Neural-network predictions (not first-principles results).

We ran ML-HSE06+D3 on hexagonal Ga<sub>2</sub>Sc<sub>4</sub>Ge<sub>4</sub>Te<sub>13</sub> (P6<sub>3</sub>/mmc, no. 194) and found that its estimated band gap is 0.71 eV.

When orthorhombic Ag<sub>2</sub>K<sub>4</sub>AsP (Amm2, no. 38) is calculated with ML-HSE06, the estimated band gap is 1.84 eV.

We ran ML-HSE06 on monoclinic N<sub>9</sub>H<sub>3</sub>Co<sub>2</sub>FSe<sub>6</sub> (C2/c, no. 15) and found that its estimated band gap is 1.69 eV.

We ran ML-HSE06 on cubic PuBiCs<sub>2</sub>O<sub>6</sub> (Fm-3m, no. 225) and found that its estimated band gap is 2.27 eV.

When Ta8Nb2Fe2Co3SiB2 (P4/mcc) is calculated with ML-HSE06, the estimated band gap is 0.00 eV.

When Pb2Ac2Se7 (Imma) is calculated with ML-HSE06, the estimated band gap is 0.11 eV.

We ran ML-HSE06 on monoclinic VRbCsF<sub>5</sub> (C2/m, no. 12) and found that its estimated band gap is 3.69 eV.

We ran ML-HSE06 on triclinic F1 O3 Sc1 Te1 (P-1) and found that its estimated band gap is 4.80 eV.

We ran ML-GW (G0W0 from HSE06) on monoclinic ZnAgGeTe<sub>3</sub> (P2<sub>1</sub>/c, no. 14) and found that its estimated band gap is 1.80 eV.

When K9RbNa2Np6Se18 (P1) is calculated with ML-HSE06, the estimated band gap is 1.67 eV.

When C6H10Cl4CuN8 (P21/c) is calculated with ML-HSE06, the estimated band gap is 3.00 eV.

We ran ML-HSE06+D3 on monoclinic MoSn<sub>2</sub>O<sub>5</sub> (P2/c, no. 13) and found that its estimated band gap is 2.16 eV.

We ran ML-HSE06 on Na2CoP2O7 (P-421m) and found that its estimated band gap is 5.16 eV.

When LiScSeS (P3m1) is calculated with ML-HSE06, the estimated band gap is 2.53 eV.

When RbAl(NH2)4 (P4/n) is calculated with ML-HSE06, the estimated band gap is 4.83 eV.

We ran ML-G0W0 with spin-orbit coupling on triclinic ordered In<sub>0.5</sub>Al<sub>0.5</sub>S (P-1, no. 2) and found that its estimated band gap is 1.71 eV.